Neural-network predictions for known or invented materials (not simulated directly).

We ran ML-r2SCAN+rVV10 on non-crystalline In–Se (21 at.% In and 79 at.% Se) (remark: a learned potential made the glass) and found that its energy of formation is -0.2 eV atom⁻¹.